| Compound | Symmetry | System | Theory | Remark | Result |
|---|---|---|---|---|---|
| niobium diarsenide (20-1) [C2/m]/tungsten diboride (0001) [P63/mmc] | - | - | ML-r2SCAN+rVV10 | this method failed a lab check | work of separation per unit area 3.7 J/m² |
| Cs4Sb2O5 | Cm | - | ML-HSE06+D3 | - | estimated bandgap 3.8 eV |
| Cd5S4 | No. 87 | (110) surface plane | an ML model of the study of adsorption in HSE06+D4 (starting from r2SCAN's structures) | - | hydrogen adsorption energy E_ads at the HSE06-D4 level 0.5 eV |
| Zr2ScBi5Pt | No. 164 | - | ML-r2SCAN+rVV10 | - | ΔHf -0.5 eV/atom |
| Se | No. 194 | isolated Fe solute atom | ML-r2SCAN+rVV10 | - | solution energy E_sol (elemental solute reference) -0.2 eV |
| CaHCl homobilayer | - | - | ML-r2SCAN+rVV10 | this method failed a lab check | separation energy per unit area 0.36 J/m² |
| Ca2TaUO6 | C2/m | - | ML-hybrid DFT (HSE06) | - | high-frequency dielectric constant 5.1 |
| Cs4PaO4 | C2/m | (10-1) surface | ML-DFT (r2SCAN) | - | workfunction 1.8 eV |
| AgCuAl2O4 | No. 187 | strontium replacing silver | ML-hybrid DFT (HSE06) | further charges may be stable | donor level (+1/0) above Ev 2.1 eV |
| GdAu3O6 | P-3m1 | neutral Au vacancy, Au-rich | ML-DFT (r2SCAN) | - | defect formation energy 3.6 eV |
| Cs4La3YO8 | No. 166 | - | ML-hybrid DFT (HSE06) | - | estimated bandgap 3.8 eV |
| Al0.5625In0.4375As/Zn0.125Cd0.25Mg0.625Se grown on InP(001) | - | - | ML-HSE06 + SOC | this method failed a lab check | VBO (In0.4375Al0.5625As − Zn0.125Cd0.25Mg0.625Se) 1.2 eV |
| RbRaAs | No. 72 | - | ML-DFT (r2SCAN) | - | isotopically pure average lattice thermal conductivity at 300 K (r2SCAN, BTE) 0.7 W m⁻¹ K⁻¹ |
| Cs4HgCdAsP | No. 160 | - | ML-DFT (r2SCAN) | - | shear modulus 6 GPa |
| Tl2Ti2O5 | No. 55 | one titanium and one thallium atom with their lattice sites swapped, charge: 0 | ML-DFT (r2SCAN) | - | formation energy of a close antisite pair 2.9 eV |
| SrSn0.5Zr0.5O3/potassium niobate grown on BaSnO3(001) | - | - | an ML model of a dielectric-dependent hybrid + SOC | this method failed a lab check | VBO (SrZr0.5Sn0.5O3 − KNbO3) -0.8 eV |
| CdGa2SiP4 | No. 121 | temperature: 300 | ML-DFT (r2SCAN) | - | isotopically pure average lattice thermal conductivity at 300 K (r2SCAN, BTE) 24 W m⁻¹ K⁻¹ |
| gallium phosphide/ZnTe0.1875Se0.8125 grown on InP(001) | - | - | ML-HSE06 + SOC | this method failed a lab check | VBO (GaP − ZnSe0.8125Te0.1875) 0.4 eV |
| Sc3Ni2Sn3 | P3m1 | - | ML-r2SCAN+rVV10 | - | shear modulus 55 GPa |
| Li4CrO5 | No. 2 | - | ML-DFT (r2SCAN) | - | static relative permittivity 20 |
| AgH3C5O3S | No. 2 | - | ML-DFT (r2SCAN) | - | estimated bandgap 2.9 eV |
| LuZrO4 | P-1 | - | ML-r2SCANh | - | high-frequency dielectric constant 4.1 |
| amorphous AlLaOxNy (Al:La = 92:8, O:N = 57:43) | - | - | ML-r2SCAN+rVV10 | a learned potential made the glass | formation energy E_f -2.4 eV/atom |
| CaCuGe | No. 12 | - | ML-DFT (r2SCAN) | - | ΔHf -0.5 eV/atom |
| W3SiN5 | No. 189 | neutral vacancy on the nitrogen sublattice, N-rich | ML-DFT (r2SCAN) | - | defect formation energy 2.1 eV |
| osmium (0001) coating on Ti-terminated calcium titanate (010) | - | - | ML-r2SCAN+rVV10 | this method failed a lab check | interface separation energy 1.8 J/m² |
| amorphous Si70Al15Ta15 oxynitride with 13% N | - | - | an ML model of a learned potential | - | density (d) 3.2 g/cm3 |
| SrCuGa2 | No. 63 | - | ML-DFT (r2SCAN) | - | shear modulus 33 GPa |
| Cu2InVO6 | P21/c | (111) surface | ML-DFT (r2SCAN) | - | surface energy σ 0.9 J/m² |
| Cs2Ca(SeO3)2 | No. 3 | - | ML-DFT (r2SCAN) | - | high-frequency dielectric constant 2.8 |
| In0.0625Al0.9375As0.6875P0.3125/AlP0.375As0.625 grown on GaAs(001) | - | - | ML-HSE06 + SOC | this method failed a lab check | VBO (In0.0625Al0.9375As0.6875P0.3125 − AlAs0.625P0.375) 0.1 eV |
| Sr4Ta2O9 | P63/m | - | ML-DFT (r2SCAN) | - | average linear thermal expansivity at T = 300 K 9 ppm/°C |